Q: What does ML-r2SCAN with HSE06 band edges give for vanadium replacing Be in BeCd4S5 (space group I-4) (remark: further charges may be stable)?
A: The transition level above valence band (+1/0) is 2.11 eV.

Task: estimate the ML-DFT-HSE06 result for F_O in Pr2(HPO3)3·H2O (space group P2_1/c) (remark: further charges may be stable; 4f levels left out).
Answer: transition level above valence band (+1/0) 4.38 eV

Q: What does ML-r2SCAN with HSE06 band edges give for interstitial H in MnP4 (space group Cc) (remark: further charges may be stable)?
A: The transition level above valence band (+1/0) is 1.02 eV.

Task: estimate the ML-DFT-HSE06 result for Sn vacancy in Li2CaSnO4 (space group I-42m) (remark: further charges may be stable).
Answer: transition level above valence band (+1/0) 2.03 eV

Q: What does ML-r2SCAN with HSE06 band edges give for Hf_Si in Hf3SiO8 (space group P-43m) (remark: further charges may be stable)?
A: The transition level above valence band (+1/0) is 0.84 eV.

Q: What does ML-DFT-HSE06 give for Zr_i in ZrNI (space group Pmmn) (remark: further charges may be stable)?
A: The transition level above valence band (+1/0) is 1.80 eV.

Q: What does ML-DFT-HSE06 give for Y_Zr in zircon-type ZrSiO4 (remark: further charges may be stable)?
A: The transition level above valence band (+1/0) is 0.01 eV.

Q: What does ML-DFT-HSE06 give for H_i in AlF3 (space group R-3c) (remark: further charges may be stable)?
A: The transition level above valence band (+1/0) is 7.00 eV.

Task: estimate the ML-r2SCAN with HSE06 band edges result for C on P's site in SrCa4P8 (space group C2/m) (remark: further charges may be stable).
Answer: transition level above valence band (+1/0) 0.44 eV

Q: What does ML-DFT-HSE06 give for O_i in Mg6BiLaO9 (space group P2_1/m) (remark: further charges may be stable)?
A: The transition level above valence band (+1/0) is 0.07 eV.

Q: What does ML-DFT-HSE06 give for O vacancy in KNb13O33 (space group C2/m) (remark: further charges may be stable)?
A: The transition level above valence band (+1/0) is 3.40 eV.

Task: estimate the ML-DFT-HSE06 result for Bi_Sn in SnGe3O8 (space group Immm) (remark: further charges may be stable).
Answer: transition level above valence band (+1/0) 1.88 eV

Task: estimate the ML-DFT-HSE06 result for interstitial O in RbTaO3 (space group C2/m) (remark: further charges may be stable).
Answer: transition level above valence band (+1/0) 1.19 eV

Task: estimate the ML-DFT-HSE06 result for Te on As's site in GeSi2As3 (space group C2/m) (remark: further charges may be stable).
Answer: transition level above valence band (+1/0) 1.17 eV

Q: What does ML-DFT-HSE06 give for W_i in WAg2CdS5 (space group P2_1) (remark: further charges may be stable)?
A: The transition level above valence band (+1/0) is 1.05 eV.

Q: What does ML-DFT-HSE06 give for Ge_Zr in ZrK2F6 (space group P-3m1) (remark: further charges may be stable)?
A: The transition level above valence band (+1/0) is 1.84 eV.

Q: What does ML-DFT-HSE06 give for Mn_Al in AlGa3N4 (space group I-42m) (remark: further charges may be stable)?
A: The transition level above valence band (+1/0) is 1.22 eV.

Task: estimate the ML-DFT-HSE06 result for Nb on Mn's site in SrMnO2 (space group Pmmn) (remark: further charges may be stable).
Answer: transition level above valence band (+1/0) 2.70 eV

Task: estimate the ML-DFT-HSE06 result for Yb_Cu in Bi4Cu3La3 (space group I-43d) (remark: further charges may be stable).
Answer: transition level above valence band (+1/0) 0.50 eV

Task: estimate the ML-DD-RSH-CAM result for Al on Zn's site in Ba2ZnMoO6 (space group Fm-3m) (remark: further charges may be stable).
Answer: transition level above valence band (+1/0) 3.81 eV

Task: estimate the ML-r2SCAN with HSE06 band edges result for Ba_i in Mn5Ba6O16 (space group Cmce) (remark: further charges may be stable).
Answer: transition level above valence band (+1/0) 3.12 eV

Task: estimate the ML-r2SCAN+rVV10 with HSE06 band edges result for P_i in Al2InP3 (space group Cc) (remark: further charges may be stable).
Answer: transition level above valence band (+1/0) 1.07 eV

Task: estimate the ML-r2SCAN+rVV10 with HSE06 band edges result for P_Cr in Cr4MnMgSe8 (space group F-43m) (remark: further charges may be stable).
Answer: transition level above valence band (+1/0) 0.83 eV

Task: estimate the ML-DD-RSH-CAM result for V_Sb in InCdSbS (space group R3m) (remark: further charges may be stable).
Answer: transition level above valence band (+1/0) 0.41 eV

Q: What does ML-DD-RSH-CAM give for Sc_Sb in TiScSbO6 (space group Pbcn) (remark: further charges may be stable)?
A: The transition level above valence band (+1/0) is 1.53 eV.

Task: estimate the ML-DFT-HSE06 result for O vacancy in Ba15SrSn8O32 (space group Cm) (remark: further charges may be stable).
Answer: transition level above valence band (+1/0) 2.80 eV

Task: estimate the ML-r2SCAN with HSE06 band edges result for Fe on Mg's site in Mg2HgS3 (space group Fdd2) (remark: further charges may be stable).
Answer: transition level above valence band (+1/0) 1.42 eV

Q: What does ML-DFT-HSE06 give for N on O's site in ErVO4 (space group I41/amd) (remark: further charges may be stable; 4f levels left out)?
A: The transition level above valence band (+1/0) is 1.46 eV.

Task: estimate the ML-DFT-HSE06 result for Si_Bi in Bi2Sr3Se6 (space group Cmcm) (remark: further charges may be stable).
Answer: transition level above valence band (+1/0) 1.00 eV

Task: estimate the ML-r2SCAN+rVV10 with HSE06 band edges result for interstitial Al in BaAl2Te4 (space group P2/c) (remark: further charges may be stable).
Answer: transition level above valence band (+1/0) 1.96 eV

Q: What does ML-DFT-HSE06 give for Bi_i in BiTaP4O14 (space group P2_1/c) (remark: further charges may be stable)?
A: The transition level above valence band (+1/0) is 4.06 eV.

Q: What does ML-DFT-HSE06 give for F_O in HfBa2O4 (space group I4/mmm) (remark: further charges may be stable)?
A: The transition level above valence band (+1/0) is 4.92 eV.